Approximate values from a learned model for possibly hypothetical materials

ML-r²SCAN predicts that K2TiO3 (Cmce) (at 300 K) has a κL (isotopically pure) of 1.63 W/m·K.